Machine-learning estimates (not calculations).

Formula, Space group, System, Method, Remark, Result
GaSnTe in bilayer form, -, -, ML-r²SCAN+rVV10, this method failed a lab check, energy per unit area required to separate the layers 0.243 J/m2
AuCdPr, P-62m, -, ML-r²SCAN, -, ħω_p 3.58 eV
"BaSn0.5Ti0.5O3/PbSn0.5Ti0.5O3 interface, pseudomorphic on SrHfO3(001)", -, -, an ML model of a dielectric-dependent hybrid+SOC, this method failed a lab check, conduction band offset Ec(PbSn0.5Ti0.5O3) − Ec(BaSn0.5Ti0.5O3) -0.59 eV
PdGa/β-Ga2O3 (-201) interface, -, -, ML-r²SCAN with HSE06 band edges, this method failed a lab check, n-type barrier height 0.68 eV
CoGeHZr, P4/nmm, -, ML-r²SCAN, -, ħω_p 2.62 eV
I-4 Hg2GeSe4 (001)/P21/m V2O5 (001) heterointerface, -, -, ML-r²SCAN+rVV10 with HSE06 band edges, -, valence band offset Ev(Hg2GeSe4) − Ev(V2O5) 2.27 eV
a-W0.51Ta0.18La0.17P0.14O2.585, -, -, ML-r²SCAN, a learned potential made the glass, DC dielectric constant 11.0
Nb3H26C16N3O10, P21/m, -, ML-r²SCAN, -, shear elastic modulus 8.7 GPa
AsN2Ti3(0001), P63/mmc, -, ML-r²SCAN, -, vacuum work function 5.40 eV
F18MgS2Sb3, Amm2, -, ML-r²SCAN+rVV10, -, formation energy from the elements -2.41 eV/atom
Ca2GePd(100), Amm2, -, ML-RPBE, -, RPBE-calculated oxygen adsorption energy ΔE_O* -1.42 eV
Pm-3m LuMg (100) contact to P21/c As2Se3 (010), -, -, ML-r²SCAN+rVV10 with HSE06 band edges, this method failed a lab check, n-type barrier height 1.20 eV
"HfO2 with a ScTa overlayer, interfacial oxygen 4.5 nm⁻²", -, -, ML-r²SCAN, a learned potential made the glass, work of separation W_sep without relaxation 3.81 J/m2
"β-AlGaO3/β-(Al0.75Ga0.25)2O3 interface, pseudomorphic on β-Al0.25Ga1.75O3(−201)", -, -, an ML model of a dielectric-dependent hybrid+SOC, this method failed a lab check, conduction band offset Ec(β-Al1.5Ga0.5O3) − Ec(β-AlGaO3) 0.38 eV
amorphous W35Nb33La32 oxide, -, -, ML-r²SCAN, a learned potential made the glass, DC dielectric constant 15.7
face-centered cubic rhodium, -, dilute Y dopant, ML-r²SCAN, -, E_sol relative to the pure solute element -1.12 eV
HfSiO4 with a Hf3Ta overlayer, -, -, ML-r²SCAN, a learned potential made the glass, work of separation W_sep without relaxation 3.07 J/m2
C2/c Ta2O5 (100)/C2221 Y3TaO7 (110) interface, -, -, ML-r²SCAN+rVV10, this method failed a lab check, work per unit area to separate the interface into two free surfaces 1.92 J/m2
"InGaP (18.75% In)/InAlP (75% In) interface, pseudomorphic on GaAs(001)", -, -, ML-HSE06+SOC, this method failed a lab check, valence band offset Ev(In0.1875Ga0.8125P) − Ev(In0.75Al0.25P) 0.15 eV
zirconium monosilicide (ZrSi), Fm-3m, "neutral Vac_Zr defect, Zr-rich", ML-r²SCAN, -, energy of formation 4.93 eV
MgZnSiIr3, Pnma, -, ML-r²SCAN, -, ħω_p 4.67 eV
ordered Al2Te0.0625Se2S0.9375, Imm2, -, ML-HSEsol, -, predicted band gap Eg 2.90 eV
Ag2HgS2SiTe2, C2, "neutral Vac_Ag defect, Ag-rich", ML-r²SCAN+rVV10, -, energy of formation 0.38 eV
MnRu3Y2(12-32), R-3m, -, ML-r²SCAN, -, vacuum work function 3.43 eV